Surrogate-model predictions (not calculations).

With ML-r2SCAN+U, we obtain for AlAs2O7 [P21/m] (remark: without LO-TO splitting) a highest zone-center phonon of 1007 cm⁻¹.
With ML-r2SCAN+rVV10, we obtain for Mg7GaO3F9 [R3m] (remark: without LO-TO splitting) a highest zone-center phonon of 651 cm⁻¹.
Calculations on Mg3CdNF5 [C2/m] with ML-r²SCAN (remark: without LO-TO splitting) yield a highest zone-center phonon of 627 cm⁻¹.
Calculations on sodium aluminate [Ima2] with ML-r²SCAN (remark: without LO-TO splitting) yield a highest zone-center phonon of 874 cm⁻¹.